Please note that all values here are machine-learned estimates of the indicated method's results, not actual calculations or measurements. Some random noise has been added.

The ML-predicted HSE value of the complex binding energy (positive if bound) for neutral defects for a Cl–Ti defect pair (Cl(O)–Ti(i)) in anatase titanium(IV) oxide (#141) is -0.4 eV.
In this work, the E_b (positive if bound) for neutral defects for the Au–Be complex (AuW–BeW) in 2H-tungsten disulfide (P63/mmc) at the ML-predicted HSE level is 1.3 eV.
For a W–Na defect pair ($\mathrm{W_{i}}$–$\mathrm{Na_{i}}$) in cubic Sc$_2$O$_3$, the binding energy (positive if they attract) (between neutral defects) expected from ML-predicted HSE is 0.1 eV.
With exchange and correlation described by ML-predicted HSE, the association energy (> 0 is attractive) for neutral pair from neutral constituents for a defect pair of a hafnium-on-boron substitution and an iron-on-boron substitution in cubic BN (F-43m, no. 216) is about 0.31 eV.
The ML-predicted HSE prediction for the binding energy for neutral defects (energy cost of separating the pair) of Au on Si's site next to W on Si's site in HfSiO4 (I41/amd) is 2.2 eV.
According to ML-predicted HSE, the Eb for neutral pair from neutral constituents (positive means attraction) for the B_Ge–Znᵢ complex in α-quartz GeO₂ (P3₁21) equals about 5.1 eV.
